These calculated values have been blurred a little, so none is exact

* monoclinic O2Zr (space group P2_1/c), Si–vacancy defect pair (Si(Zr)–Va(O)): approximate HSE (remark: some electrons of Si_Zr(-2) may be the host's own) association energy (Si(Zr)^{2-} + Va(O)^{0} → (Si(Zr)-Va(O))^{2-}, energy released on pairing) 0.75 eV
* HfO2 (space group Pca2_1), Mg–Ti defect pair (Mg(Hf)–Ti(Hf)): approximate HSE association energy (Mg(Hf)^{2-} + Ti(Hf)^{-} → (Mg(Hf)-Ti(Hf))^{3-}, energy released on pairing) -0.1 eV
* wurtzite AlN (space group P6_3mc), Mg–O defect pair (Mg(Al)–O(N)): approximate HSE association energy (Mg(Al)^{0} + O(N)^{+} → (Mg(Al)-O(N))^{+}, energy released on pairing) 0.56 eV
* sapphire (Al2O3), Hf–vacancy defect pair (Hf(Al)–Va(Al)): approximate HSE (remark: v_Al can rearrange into a lower defect) association energy (neutral defects, energy released on pairing) 6.51 eV